# Neural-network predictions for known or invented materials (not calculations)

Formula, Space group, System, Functional, Result
Co10Sb4As6O25, P-1, -, ML-r2SCAN+U, modulus of elasticity 69 GPa
Pb2Cu3PaSc2NaSe9, Cmcm, -, ML-r2SCAN shifted to the HSE06 gap, direct-transition absorption onset at α = 1 × 10⁴ cm⁻¹ 1.9 eV
TaIr2, I4/mmm, -, ML-r2SCAN, phonon cut-off frequency ν_max 216 1/cm
Al2TaTi3, P-3m1, -, ML-r2SCAN, interband contribution to ε2 at 2 eV 24
HfRb2ICl5, I4mm, -, ML-r2SCAN+rVV10, mn* parallel to the (001) plane 2.3 m₀
AlGaCaTe4, P4/nbm, -, ML-r2SCAN+rVV10, "estimated direct band gap deformation potential ∂Eg,dir/∂ln V 1.0 eV"
In3LaCa3Ge2, P-62m, -, ML-r2SCAN, resistivity–mean free path product along the best axis 27 ×10⁻¹⁶ Ω m²
Mg15Y2Sr2, R-3m, -, ML-r2SCAN, position of the lowest plasmon resonance 10 eV
CsSmGeS4, P212121, -, ML-r2SCAN+rVV10 shifted to the HSE06 gap, long-wavelength Δn 0.08
MgK3Cs3Cl8, R-3m, -, ML-r2SCAN+rVV10 shifted to the HSE06 gap, direct absorption coefficient at 589 nm 0 per μm
Sn4Mo2Sc3, R3m, -, ML-r2SCAN, luminous transmittance of a 10 nm thick film 23 %
CoCs2As3S8, R32, evaluated at temperature T = 300 K, ML-r2SCAN+rVV10, percentage contribution of tunneling to thermal conductivity 16